Surrogate-model predictions

Within ML-r2SCAN+rVV10, a film of FeNi(101) [P4/mmm] on Sr$_2$Ta$_2$O$_7$(010) [Cmcm] (remark: this method failed a lab check: work of separation) is found to have a work of separation of 0.78 J/m².

Within ML-r2SCAN+rVV10, a film of NiSi(001) [Pnma] on TmAu(111) [Pm$\bar{3}$m] is found to have a work of separation of 3.04 J/m².

a film of LaTe(100) [Fm$\bar{3}$m] on LaCd(111) [Pm$\bar{3}$m] was studied in ML-r2SCAN+rVV10, where its work of separation equals 1.21 J/m².

Within ML-r2SCAN+rVV10, a film of VP(10$\bar{1}$0) [P6$_3$/mmc] on Sr$_2$TiO$_4$(001) [I4/mmm] (remark: this method failed a lab check: work of separation) is found to have a work of separation of 0.44 J/m².